Ni3Au5 [P2/m] / ML-r2SCAN meta-GGA / reflectivity at 550 nm: 60.9 %
RhCu$_2$Sb [Fm-3m] / ML-r2SCAN meta-GGA / reflectivity at 550 nm: 46.5 %